None of the values below was calculated or measured; each is a machine-learned estimate of what the named method would yield. Some random noise has been added.

Estimated HSE06 puts the interstitial binding energy (relative to the existing neutral cluster and a distant neutral interstitial, positive if bound) for the B interstitial attached to the vacancy-centred Sn2V cluster in Ge at 5.00 eV.
Turning to an interstitial Pd atom directly beside the P-on-Si substitution in Si, the estimated HSE06 pair binding energy (neutral charge states, negative if unbound) amounts to 0.53 eV.
The value we adopt for the estimated HSE06 binding energy (neutral pair relative to its separate neutral parts, positive if bound) of one B atom in an interstitial position immediately neighbouring substitutional Be on the Si site in SiGe is 2.0 eV.
Checked the estimated HSE06 defect binding energy (pair and separate parts all uncharged, positive means bound) for the 1NN complex of the Mn_i defect with one In atom in place of a host Ge atom in SiGe and got about 1.37 eV.
If estimated HSE06 is used for the Hf_Ge substitutional defect with N at a site normally held by Si as its nearest neighbour in SiGe, ordered as zinc blende (the real alloy is random), the resulting pair binding strength (energy by which the neutral pair lies below its separate neutral constituents) is about 2.6 eV.
Estimated attachment energy (one extra neutral interstitial joining a neutral cluster, positive if bound) for an extra Cr atom between lattice sites added to a vacancy with one Sb on neighbouring lattice sites in silicon (estimated HSE06): 2.06 eV.
When an extra Cl atom between lattice sites attached to a cluster of two Bi substituted next to a vacancy in germanium is treated with estimated HSE06, the trap binding energy (last interstitial only, all species neutral, positive if trapped) is 2.06 eV.
The full dissociation energy (cost of separating the cluster into a vacancy and individual dopants, all neutral) that estimated HSE06 assigns to the vacancy-centred B2N2V cluster in germanium is 3.99 eV.
Modelling the nearest-neighbour pair of the Sc-on-Ge substitution and Al substituting for Si in SiGe (F-43m) with estimated HSE06, one finds that the pair binding energy (energy of the isolated neutral defects minus that of the neutral pair) is 0.5 eV.
The neutral complex binding energy obtained with estimated HSE06 for C at an interstitial site immediately neighbouring the Fe_i defect in silicon is 1.1 eV.
With estimated HSE06, the attachment energy (one extra neutral interstitial joining a neutral cluster, positive if bound) for a vacant site bordered by three Sn in substitutional positions in Ge with interstitial Cu attached is 2.4 eV.
Note that the estimated HSE06 total binding energy for a complex of one vacancy and one Al and two Sn on adjoining lattice sites in Ge (Fd-3m) (remark: all defects neutral) is about 1.88 eV.
Estimated HSE06 neutral-pair binding energy (positive when the pair is more stable than its separate neutral parts) for a single Sc interstitial directly beside the Cu-on-Ge substitution in SiGe, ordered as zinc blende (the real alloy is random): about 2.4 eV.
Question: For SiGe containing the Na_i defect and one Cu atom in place of a host Ge atom as nearest neighbours, what is the defect binding energy (pair and separate parts all uncharged, positive means bound) in estimated HSE06? Answer: about 1.4 eV.
The table lists the estimated HSE06 incremental binding energy (separate cluster and interstitial minus the combined complex, all neutral) for the vacancy-centred Zn3V cluster in germanium with W at an interstitial site attached as 2.48 eV.
Estimated HSE06 | F on a host lattice site in the first coordination shell of a single Mn interstitial in Ge (Fd-3m) (remark: all defects neutral) | pairwise binding energy | about 2.26 eV
Note on Ru at an interstitial site paired with a single Ag atom replacing Ge at nearest-neighbour distance in Ge (Fd-3m) (remark: all defects neutral): pairwise binding energy with estimated HSE06 is 1.6 eV.
